Estimates, from a fitted model

# ML-estimated Debye temperature Θ_D [kelvin]; ML-estimated T_m [K]
Nb6CCo6, 410 1695
NaErSiS4, 270 1324
Na0.2Ca0.8Cu3Ru4O12, 520 1508
GdPr3 intermetallic, 150 1210
titanium hafnium boride (Ti0.5Hf0.5B1.97), 880 3428
strontium silver silicide (SrAgSi3), 390 1257
Li0.88Nb3O1.74N2.26, 440 2068
ZrCeGe, 250 1973